Surrogate-model predictions

We ran ML-estimated r2SCAN+rVV10 on Pm-3m ZrIr3(111) on P6422 TaSi2(0001) and found that its ideal work of separation (W_sep) is 5.3 J/m^2.

We ran ML-estimated r2SCAN+rVV10 on orthorhombic LaGaO3(001) grown on cubic GaP(110) and found that its ideal work of separation (W_sep) is 1.5 J/m^2.

We ran ML-estimated r2SCAN+rVV10 on hexagonal Zr5Si3(10-10) grown on tetragonal NbPd3(001) and found that its ideal work of separation (W_sep) is 4.7 J/m^2.

We ran ML-estimated r2SCAN+rVV10 on cubic NdHg(110) grown on orthorhombic K2Se3(100) (remark: this method failed a lab check: work of separation) and found that its ideal work of separation (W_sep) is 1.6 J/m^2.

When cubic Co2FeAl(100) grown on cubic TaC(100) is calculated with ML-estimated r2SCAN+rVV10, the ideal work of separation (W_sep) is 3.1 J/m^2.

We ran ML-estimated r2SCAN+rVV10 on Ir(111)/AlPO4(10−12) (remark: this method failed a lab check: a work of adhesion's change between two substrates) and found that its separation work is 0.8 J/m^2.

When cubic HfRu(100) grown on hexagonal La(0001) is calculated with ML-estimated r2SCAN+rVV10, the ideal work of separation (W_sep) is 4.2 J/m^2.

When cubic Rb2TeCl6(100) grown on cubic KBr(100) is calculated with ML-estimated r2SCAN+rVV10, the ideal work of separation (W_sep) is 0.2 J/m^2.